Within ML-HSE06 + SOC, the junction between Ga0.5625In0.4375As and In0.25Ga0.75As0.3125Sb0.6875, strained to InP (001) (remark: this method failed a lab check) is found to have a VBO (In0.4375Ga0.5625As relative to In0.25Ga0.75As0.3125Sb0.6875) of -0.7 eV.
Within ML-HSE, LiAgSrZrF8 in #5 is found to have an estimated band gap Eg of 5.6 eV.